Approximate values: calculated results with some random noise added.

For a C substitutional on N in Si$_{2}$N$_{2}$O (Cmc2$_{1}$), the trap level E$_{t}$ − E$_{v}$ (0/-1) at the approximate HSE level of theory is about 2.89 eV.
For Sn for Si in the film (site 1, with 4 Si as neighbours) at a contact of amorphous Ti0.33Si0.67 on Si, sample 3, we find the approximate r2SCAN (VASP, relaxed, force limit: 0.01, k points: 4, spin orbit: False) segregation energy with respect to a bulk site to be about -0.5 eV.
In this work, the segregation energy with respect to a bulk site for silicon contacted by amorphous Ti$_{0.50}$Si$_{0.50}$ (sample 26) with B in place of Si at site 1 of plane 3 (4 neighboring Si atoms) at the approximate HSE06+SOC level is about -1.34 eV.
Checked the approximate r²SCAN lowest obtained energy ΔE$_{min}$ at 4.37 Å defect spacing and charge -2, measured from the closest-pair configuration for a La substitutional on Zr complexed with a N substitutional on O in zircon-type ZrSiO$_{4}$ and got about -0.2 eV.
At the approximate r²SCAN level, the migration energy (E$_{m}$) for three-dimensional transport for vanadium hopping between interstitial positions in ZnTe (charge state +2, unpaired electrons: 3) (remark: The search reached its limit of time before it had tried every likely hop, so a lower path is likelier than usual) is about 1.62 eV.
The approximate r²SCAN prediction for the complex binding energy (N$_{i}$ (q = -3) + N$_{i}$ (q = -1) ⇌ (N$_{i}$-N$_{i}$) (q = -4), energy released on pairing) of a N interstitial defect complexed with a N interstitial defect in monoclinic HfO$_{2}$ (P2$_{1}$/c) (remark: the host may rearrange around N_i–N_i(-4); N_i–N_i(-4) may not be converged; N_i(-3) can rearrange into a lower defect; the host may rearrange around N_i(-3); N_i can rearrange into a lower defect) is about 0.86 eV.
Method: approximate r²SCAN; property: dopant energy on the Si sublattice deep inside Si$_{0.5}$Ge$_{0.5}$, relative to the primary interface site; structure: the Si$_{0.5}$Ge$_{0.5}$/Si(110) heterojunction with Sn on an interfacial Ge or Si site (sheet concentration of 1.19×10¹⁴ atoms/cm²) (remark: the alloy is an ordered stand-in); value: 0.04 eV.
